# Values estimated by a neural network for known or invented materials

Q: What does ML-r²SCAN+U and HSE06 give for MnLa3Ac3O10 (space group Pc, #7)?
A: The highest polar longitudinal frequency is 575 cm-1.

Q: What does ML-r²SCAN give for CaSrPtO3 (space group C2/m)?
A: The highest polar longitudinal frequency is 726 cm-1.

Q: What does ML-r²SCAN give for yttrium oxyorthogermanate (space group I41/a, #88)?
A: The highest polar longitudinal frequency is 803 cm-1.

Task: estimate the ML-r²SCAN result for ZrRa6O8 (space group Fm-3m, #225).
Answer: highest polar longitudinal frequency 502 cm-1

Q: What does ML-r²SCAN give for silver aluminate (space group R-3m, #166)?
A: The highest polar longitudinal frequency is 798 cm-1.

Task: estimate the ML-r²SCAN and HSE06 result for CoBaN3 (space group C2/m, #12).
Answer: highest polar longitudinal frequency 1968 cm-1

Q: What does ML-r²SCAN and r²SCAN+rVV10 give for ordered Ca3As0.5P1.5 (space group R3, #146)?
A: The highest polar longitudinal frequency is 332 cm-1.

Q: What does ML-r²SCAN give for Y2TiO7C (space group P-1, #2)?
A: The highest polar longitudinal frequency is 1527 cm-1.

Task: estimate the ML-r²SCAN result for ScYGe2O7 (space group P-1, #2).
Answer: highest polar longitudinal frequency 901 cm-1

Q: What does ML-r²SCAN+U and HSE06 give for CoGeTeO6 (space group P-31c, #163)?
A: The highest polar longitudinal frequency is 742 cm-1.

Q: What does ML-r²SCAN+rVV10 and r²SCAN give for ScLiRb2I6 (space group P-3m1, #164)?
A: The highest polar longitudinal frequency is 292 cm-1.

Task: estimate the ML-PBEsol+U result for WYBa2O6 (space group P21/c, #14).
Answer: highest polar longitudinal frequency 719 cm-1

Q: What does ML-r²SCAN give for Y6BaSi3B6O24F2 (space group P3m1, #156)?
A: The highest polar longitudinal frequency is 1265 cm-1.

Q: What does ML-r²SCAN give for BaAlSiF (space group P3m1)?
A: The highest polar longitudinal frequency is 463 cm-1.

Q: What does ML-r²SCAN and r²SCAN+rVV10 give for Bi3YSe4O2 (space group Pnma, #62)?
A: The highest polar longitudinal frequency is 537 cm-1.

Q: What does ML-r²SCAN give for BaNaSbO4 (space group Pnma, #62)?
A: The highest polar longitudinal frequency is 769 cm-1.

Task: estimate the ML-r²SCAN+rVV10 and r²SCAN result for CaSr2Ba6As6 (space group P-3m1, #164).
Answer: highest polar longitudinal frequency 188 cm-1

Task: estimate the ML-r²SCAN result for Sc4Hf3O12 (space group P-1).
Answer: highest polar longitudinal frequency 767 cm-1

Task: estimate the ML-r²SCAN+U and PBEsol+U result for WU3K2O12 (space group P-1, #2).
Answer: highest polar longitudinal frequency 854 cm-1

Q: What does ML-r²SCAN+U and HSE06 give for Pa2AlAgO7 (space group P-1, #2)?
A: The highest polar longitudinal frequency is 853 cm-1.

Task: estimate the ML-r²SCAN+rVV10 and r²SCAN result for CaSi2S2O6F6 (space group R-3, #148).
Answer: highest polar longitudinal frequency 1179 cm-1

Task: estimate the ML-r²SCAN result for PbRb2S3 (space group C2/m, #12).
Answer: highest polar longitudinal frequency 331 cm-1

Task: estimate the ML-r²SCAN+U and HSE06 result for strontium orthogermanate (space group Pna21, #33).
Answer: highest polar longitudinal frequency 822 cm-1

Task: estimate the ML-r²SCAN+U and PBEsol+U result for SrCo3P3O12 (space group Imma, #74).
Answer: highest polar longitudinal frequency 1143 cm-1

Task: estimate the ML-r²SCAN and HSE06 result for ReBaO3 (space group Pmn21, #31).
Answer: highest polar longitudinal frequency 777 cm-1

Q: What does ML-r²SCAN and r²SCAN+rVV10 give for SrTeS3 (space group P1)?
A: The highest polar longitudinal frequency is 383 cm-1.

Task: estimate the ML-r²SCAN+U+rVV10 and HSE06 result for C5H11GeNO6 (space group Cc, #9).
Answer: highest polar longitudinal frequency 3490 cm-1

Q: What does ML-r²SCAN+rVV10 and r²SCAN give for SrCaS2 (space group R-3m)?
A: The highest polar longitudinal frequency is 325 cm-1.

Q: What does ML-r²SCAN and r²SCAN+rVV10 give for Ge3SeS2 (space group P21, #4)?
A: The highest polar longitudinal frequency is 335 cm-1.

Q: What does ML-r²SCAN give for SnBiSbO6 (space group P312, #149)?
A: The highest polar longitudinal frequency is 674 cm-1.

Task: estimate the ML-r²SCAN result for NiGa5NdSrO11 (space group P4/nmm, #129).
Answer: highest polar longitudinal frequency 784 cm-1

Task: estimate the ML-r²SCAN and r²SCAN+rVV10 result for AlCuP2Te6 (space group R3, #146).
Answer: highest polar longitudinal frequency 385 cm-1